Calculated results with some random noise added

Cl at a S site next to a Nb atom occupying a Mo site in bulk 2H-MoS2 was studied in approximate HSE06, where its E_B (neutral) equals 0.98 eV. A nearest-neighbor pair of Si substituting for Sc and N replacing an O atom in bixbyite Sc2O3 was studied in approximate HSE06 (remark: N_O–Si_Sc(+6) may not be converged; the host may rearrange around N_O–Si_Sc(+6)), where its energy gain upon N_O(+4) + Si_Sc(+1) + h⁺ → N_O–Si_Sc(+6) equals 0.87 eV. Within approximate HSE06, the 1NN complex of Ga on the As sublattice with substitutional As on the Ga site in zinc-blende GaAs [F-43m] is found to have a binding energy (positive if they attract) (between neutral defects) of 3.33 eV. Within approximate HSE06, the Y_Hf-Li_i complex in monoclinic HfO2 (remark: some electrons of Y_Hf–Li_i(-2) may be the host's own; some electrons of Li_i(-1) may be the host's own) is found to have a binding energy for E_F pinned at the conduction band's bottom of -0.14 eV.